Values estimated by a neural network for materials that may not exist (not first-principles results).

Er₃Si₅/boron phosphide (001)
functional: ML-r²SCAN
interface energy E_int: 0.63 J/m²

titanium trialuminide/silicon(111), with S segregated at the interface
functional: ML-r²SCAN
interface energy E_int: 0.73 J/m²

YPt₃/CdZnTe₂(001)
functional: ML-r²SCAN
interface energy E_int: 0.36 J/m²

ScGa₂/indium phosphide (100)
functional: ML-r²SCAN
interface energy E_int: 0.09 J/m²

LaC2 on 4H-SiC(0001)
functional: ML-r²SCAN
interface energy E_int: 1.75 J/m²

Cr₃Ge/F-terminated diamond(100)
functional: ML-r²SCAN
interface energy E_int: -1.76 J/m²

Hf₂Au/O-terminated diamond(111)
functional: ML-r²SCAN
interface energy E_int: -6.64 J/m²

TiIr/AlGaAs₂(001)
functional: ML-r²SCAN
interface energy E_int: 0.82 J/m²

dinickel silicide/AlGaN₂(101̄0)
functional: ML-r²SCAN
interface energy E_int: 2.00 J/m²

Yb on InP(001)
functional: ML-r²SCAN
interface energy E_int: -2.75 J/m²

TiNi₂Ga/In₂AsP(001)
functional: ML-r²SCAN
interface energy E_int: 0.43 J/m²

platinum digermanide/InGaAs₂(110)
functional: ML-r²SCAN
interface energy E_int: 0.64 J/m²

IrGe on AlGaSb2(001)
functional: ML-r²SCAN
interface energy E_int: 0.46 J/m²

CuZn/gallium nitride (0001)
functional: ML-r²SCAN
interface energy E_int: 1.41 J/m²

MgCu₂/diamond(110)
functional: ML-r²SCAN
interface energy E_int: 4.15 J/m²

TiTe on BP(001)
functional: ML-r²SCAN
interface energy E_int: 0.77 J/m²

Hf5Si3 on BeTe(001)
functional: ML-r²SCAN
interface energy E_int: 0.83 J/m²

dinickel germanide/boron phosphide (001)
functional: ML-r²SCAN
interface energy E_int: 1.12 J/m²

Pt2Sn3 on SiGe(001)
functional: ML-r²SCAN
interface energy E_int: 0.58 J/m²

CaAl₂/cadmium selenide (0001)
functional: ML-r²SCAN
interface energy E_int: -1.25 J/m²

TiZn₃/zinc oxide (0001̄)
functional: ML-r²SCAN
interface energy E_int: -1.02 J/m²

lanthanum monoselenide/cadmium selenide (0001)
functional: ML-r²SCAN
interface energy E_int: -0.57 J/m²

Ni₃Ge/4H-SiC(0001)
functional: ML-r²SCAN
interface energy E_int: 1.24 J/m²

Zr₅Si₃/diamond(110)
functional: ML-r²SCAN
interface energy E_int: 3.69 J/m²

ScIr on InP(110)
functional: ML-r²SCAN
interface energy E_int: 0.30 J/m²

LaZn/germanium(111)
functional: ML-r²SCAN
interface energy E_int: -1.31 J/m²

Zr₅Ge₃/AlGaAs₂(001)
functional: ML-r²SCAN
interface energy E_int: 0.23 J/m²

ruthenium diboride/silicon(100), with Ir segregated at the interface
functional: ML-r²SCAN
interface energy E_int: 0.83 J/m²

AuSn/germanium(110)
functional: ML-r²SCAN
interface energy E_int: 0.63 J/m²

gold/gallium nitride (0001)
functional: ML-r²SCAN
interface energy E_int: 1.16 J/m²

lanthanum disilicide/aluminum nitride (0001)
functional: ML-r²SCAN
interface energy E_int: 1.45 J/m²

LaOs₂/InGaAs₂(110)
functional: ML-r²SCAN
interface energy E_int: -1.13 J/m²